Estimates, from a fitted model

# ML-estimated formation enthalpy [eV atom⁻¹]; ML-estimated shear modulus [GPa]; ML-estimated Debye temperature θ_D [K]; ML-estimated maximum zone-centre phonon frequency [cm^-1]; ML-estimated thermal expansion coefficient α [10⁻⁶/K]
SbF$_5$ (antimony(V) fluoride): -2.26 14 234 745 26
NaAlH2SiO5: -2.51 37 563 2548 12
Rb3Ta2NbO9: -2.85 65 376 717 9
Dy$_6$GaCo$_2$: -0.32 25 201 189 12
GaFeRh$_2$: -0.51 71 333 233 11
TaIr5: -0.42 200 383 191 6.2
CsInF4: -2.92 19 242 514 19
Y$_3$Si$_6$N$_{11}$: -1.51 100 706 1094 4.4